Machine-learning estimates, not calculations

## hexagonal AuSn(0001) deposited on rhombohedral RbHoO₂(101̄4)
ML-predicted r²SCAN+rVV10 results
remark: this method failed a lab check: work of separation
ideal work of separation: 0.8 J m⁻²

## rhombohedral Pt₃Te₄(0001) deposited on orthorhombic Pd₂B(010)
ML-predicted r²SCAN+rVV10 results
ideal work of separation: 1.33 J m⁻²

## hexagonal CaAgAs(0001) deposited on trigonal HfS₂(0001)
ML-predicted r²SCAN+rVV10 results
ideal work of separation: 0.71 J m⁻²

## Pnma Ni2Si(101) on P6/mmm YGa2(10-11)
ML-predicted r²SCAN+rVV10 results
ideal work of separation: 2.94 J m⁻²

## tetragonal HfH₂(101) deposited on monoclinic TaS₃(101̄)
ML-predicted r²SCAN+rVV10 results
ideal work of separation: 1.35 J m⁻²

## rhombohedral B₁₃C₂(011̄2) deposited on tetragonal Ba₃SiO₅(110)
ML-predicted r²SCAN+rVV10 results
remark: this method failed a lab check: work of separation
ideal work of separation: 2.46 J m⁻²

## P-3m1 Ta2C(0001) on P63/mmc Ho(0001)
ML-predicted r²SCAN+rVV10 results
ideal work of separation: 3.57 J m⁻²

## Pm-3m CuAu3(110) on P6/mmm LaZn5(10-10)
ML-predicted r²SCAN+rVV10 results
ideal work of separation: 3.5 J m⁻²

## tetragonal K₂HgO₂(001) deposited on hexagonal GaN(101̄0)
ML-predicted r²SCAN+rVV10 results
ideal work of separation: 0.44 J m⁻²

## tetragonal Mo₃B₂(110) deposited on hexagonal MgB₂(101̄1)
ML-predicted r²SCAN+rVV10 results
ideal work of separation: 5.15 J m⁻²

## Fm-3m Yb(110) on Fd-3m LaPt2(110)
ML-predicted r²SCAN+rVV10 results
ideal work of separation: 2.57 J m⁻²

## hexagonal ZrB₂(112̄0) deposited on trigonal SrMg₂N₂(101̄1)
ML-predicted r²SCAN+rVV10 results
remark: this method failed a lab check: work of separation
ideal work of separation: 1.9 J m⁻²

## P4/nmm LaSF(101) on F-43m GaP(110)
ML-predicted r²SCAN+rVV10 results
ideal work of separation: 0.83 J m⁻²

## P6/mmm SrAg5(11-21) on Pm-3m ScRh3(111)
ML-predicted r²SCAN+rVV10 results
ideal work of separation: 2.54 J m⁻²

## fluorite-type PtIn₂(110) deposited on rock-salt KF(100)
ML-predicted r²SCAN+rVV10 results
remark: this method failed a lab check: work of separation
ideal work of separation: 0.3 J m⁻²

## Na(110)/HfSi₂(111) stack
ML-predicted r²SCAN+rVV10 results
remark: this method has passed no lab check, and failed one on pairs that react
ideal work of separation: 1.24 J m⁻²

## delafossite PtCoO₂(0001) deposited on pyrochlore Bi₂Ir₂O₇(110)
ML-predicted r²SCAN+rVV10 results
ideal work of separation: 3.82 J m⁻²

## cubic LaPd₃(110) deposited on trigonal CuScS₂(112̄0)
ML-predicted r²SCAN+rVV10 results
remark: this method failed a lab check: work of separation
ideal work of separation: 1.81 J m⁻²

## fcc Pt(100) deposited on cubic BaTe(100)
ML-predicted r²SCAN+rVV10 results
remark: this method failed a lab check: work of separation
ideal work of separation: 1.82 J m⁻²

## orthorhombic BeSiN₂(010) deposited on cubic SrTe(100)
ML-predicted r²SCAN+rVV10 results
ideal work of separation: 1.02 J m⁻²

## orthorhombic YSi(111) deposited on cubic NiAl(110)
ML-predicted r²SCAN+rVV10 results
ideal work of separation: 2.3 J m⁻²

## cubic ScAs(100) deposited on monoclinic Ni₃Sn₄(001)
ML-predicted r²SCAN+rVV10 results
ideal work of separation: 1.34 J m⁻²

## P63/mmc SrAgP(10-10) on Pnma Ca2Si(001)
ML-predicted r²SCAN+rVV10 results
ideal work of separation: 1.04 J m⁻²

## fcc Al(111) deposited on monoclinic MoO₂(010)
ML-predicted r²SCAN+rVV10 results
ideal work of separation: 3.01 J m⁻²